Estimated by a model fitted to DFT

crystal & symmetry & system & method & remark & E(2+/+) - E_VBM [eV] \\
\hline
4H-SiC & P63mc & As on Si's site next to N on Si's site & ML-estimated HSE06 & shallow levels aren't counted & 1.39 \\